Predictions of a model fitted to DFT for possibly hypothetical materials (not simulated directly):

When a β-Al$_{0.75}$In$_{0.5}$Ga$_{0.75}$O$_3$/β-Ga$_2$O$_3$ heterostructure, (010) orientation, at the in-plane lattice constant of β-Al$_{0.5}$Ga$_{1.5}$O$_3$ is calculated with an ML model of a dielectric-dependent hybrid with spin–orbit coupling (remark: this method failed a lab check), the ΔE$_c$ (β-Ga$_2$O$_3$ relative to β-Al$_{0.75}$In$_{0.5}$Ga$_{0.75}$O$_3$) is 0.09 eV. We ran ML-r2SCAN with HSE06 band edges on Ge(111) with an Au$_2$Ga overlayer (remark: this method failed a lab check) and found that its barrier height Φ$_{Bn}$ is 0.71 eV. We ran ML-r2SCAN meta-GGA on Ni$_6$Sb (P2/m) and found that its incompressibility is 190 GPa. When amorphous Sb11Ge18Si13Se58 is calculated with an ML model of a learned potential, the volumetric mass density is 4.17 g cm⁻³. We ran ML-r2SCAN+rVV10 on a-B$_{0.74}$Hf$_{0.26}$O$_{1.442}$N$_{0.125}$ (remark: a learned potential made the glass) and found that its volumetric mass density is 4.25 g cm⁻³. When 1L MoS$_2$ supported on Mg(0001) is calculated with ML-r2SCAN+rVV10 with HSE06 band edges (remark: this method failed a lab check), the barrier height Φ$_{Bn}$ is 0.39 eV. We ran ML-HSE06 with spin–orbit coupling on a Si$_{1-x}$Ge$_x$ (x = 0.875)/Ge heterostructure, (110) orientation, at the in-plane lattice constant of AlAs$_{0.5}$P$_{0.5}$ (remark: this method failed a lab check) and found that its ΔE$_v$ (Si$_{0.125}$Ge$_{0.875}$ relative to Ge) is -0.14 eV. When a dilute Sb impurity in Ni (Im$\bar{3}$m) is calculated with ML-r2SCAN meta-GGA, the ΔH$_{sol}$ (elemental solute reference) is 0.03 eV. When BaTiRuAs$_2$ (I$\bar{4}$m2) is calculated with ML-HSE06 hybrid DFT, the predicted E$_{gap}$ is 0.00 eV. When Ba$_2$LuCu$_3$O$_6$ (P4/mmm) is calculated with ML-r2SCAN+U, the predicted E$_{gap}$ is 0.97 eV. When Sr2ZnAs2 (Cmc21) is calculated with ML-r2SCAN+rVV10 (remark: without LO-TO splitting), the highest-frequency Γ mode without LO–TO splitting is 208 cm^-1. We ran ML-DFT-LDA on a (310)-oriented Pt$_3$Si surface (Pm$\bar{3}$m) and found that its workfunction is 5.49 eV. When a-Al$_{16}$Ge$_{14}$Te$_{70}$ is calculated with ML-r2SCAN with HSE06's shift (remark: a learned potential made the glass; this method failed a lab check), the predicted E$_g$ (Tauc) is 0.71 eV. When a (110)-oriented Cs$_2$ScCuP$_2$ surface (P$\bar{4}$m2) (from the bulk band edges) is calculated with ML-r2SCAN+rVV10, the ionization energy is 2.35 eV. We ran ML-r2SCAN+rVV10 with HSE06 band edges on Hf(0001) on top of Zr-terminated CaZrO$_3$(010) and found that its barrier height Φ$_{Bn}$ is 1.33 eV. We ran ML-HSE06 hybrid DFT on La3Po4Br (Pnma) and found that its predicted E$_{gap}$ is 0.89 eV. We ran ML-HSE06 with spin–orbit coupling on an In$_{0.625}$Al$_{0.25}$Ga$_{0.125}$As$_{0.3125}$P$_{0.6875}$/Zn$_x$Mg$_{1-x}$Se (x = 0.8125) heterostructure, (001) orientation, at the in-plane lattice constant of Ge (remark: this method failed a lab check) and found that its ΔE$_v$ (In$_{0.625}$Al$_{0.25}$Ga$_{0.125}$As$_{0.3125}$P$_{0.6875}$ relative to Zn$_{0.8125}$Mg$_{0.1875}$Se) is 0.72 eV. When LaFeGe (P$\bar{6}$m2) is calculated with ML-r2SCAN meta-GGA, the plasma frequency is 1.81 eV. We ran ML-r2SCAN meta-GGA on SrTiVIr$_2$ (I$\bar{4}$m2) and found that its plasma frequency is 2.79 eV. We ran ML-r2SCAN+U+rVV10 on Ca2MnSbO6 (P63) and found that its hole effective mass m$_h$* is 4.1 m_e. We ran ML-r2SCAN+U on Mn$_3$NiW$_4$O$_{16}$ (Cmm2) (remark: without LO-TO splitting) and found that its highest-frequency Γ mode without LO–TO splitting is 895 cm^-1. When Ag$_2$HfCl$_6$ (R$\bar{3}$) is calculated with ML-r2SCAN+rVV10, the effective mass of electrons is 2.03 m_e. We ran ML-r2SCAN+rVV10 on 1L GeSe supported on TiTe$_2$ and found that its unrelaxed work of separation W$_{sep}$ is 0.33 J/m2. When a (120)-oriented Zn$_2$GaS$_4$ surface (I$\bar{4}$) is calculated with ML-r2SCAN+rVV10, the E$_{surf}$ is 0.49 J/m2.